crystal	space group	case	functional	remark	result
amorphous Ni63Ta19Zr18 oxide	-	-	ML-r2SCAN+rVV10	a learned potential made the glass	material density 6.49 g/cm^3
In4O9Pb3(01-12) surface	R32	-	ML-DFT (r2SCAN)	-	valence band maximum below the vacuum level 5.20 eV
BiCu6Y12	Im-3	-	ML-hybrid DFT (HSE06)	-	estimated VBM–CBM gap 0.00 eV
gadolinium oxyselenide (Gd2O2Se)	P-3m1	-	ML-hybrid DFT (HSE06)	-	estimated VBM–CBM gap 3.11 eV
Ba3In2O6(001) covered by Li(111)	-	-	ML-r2SCAN+rVV10	this method failed a lab check	W_sep 1.59 J m-2
LaO12Sc7	I2_12_12_1	-	ML-DFT (r2SCAN)	-	ε_inf 4.28
BaF2(111)/Y2SiO5(20-1)	-	-	ML-r2SCAN+rVV10 with HSE06 band edges	-	valence band lineup (BaF2 measured from Y2SiO5) -2.47 eV
amorphous TiO2–GeO2–SiO2 (47 mol% TiO2, 36 mol% GeO2, 17 mol% SiO2)	-	-	ML-DFT (r2SCAN)	a learned potential made the glass	static relative permittivity ε_r 10.8
La4OSc2	I4/mmm	-	ML-r2SCAN+rVV10	-	bulk modulus B 44.9 GPa
Sc8CS3	P-3m1	neutral Sc vacancy, Sc-rich	ML-DFT (r2SCAN)	-	energy of formation 2.00 eV
Ba3MgO9Ru2(111) surface	C2/c	from the bulk band edges	ML-DFT (r2SCAN)	-	valence band maximum below the vacuum level 4.14 eV
Fd-3m MgCu2(100) on I-42d CuAlTe2(001)	-	-	ML-r2SCAN+rVV10	this method failed a lab check	W_sep 1.65 J m-2
CdGe2Mg3N8	Pnma	-	ML-DFT (r2SCAN)	-	shear modulus of elasticity 68 GPa
Y3Ge5/Ga2AsSb(001) Schottky contact	-	-	ML-DFT (r2SCAN)	-	interface energy E_int -0.05 J m-2
amorphous Ge47Ga20As22Te11	-	-	ML-r2SCAN+rVV10	a learned potential made the glass	ΔE_f 0.02 eV atom⁻¹
LuO3Y	Pnma	vacancy-mediated Y self-diffusion, ion charge: 3, path: the easiest	ML-HSE06 on a learned potential's paths	-	diffusion energy barrier 2.97 eV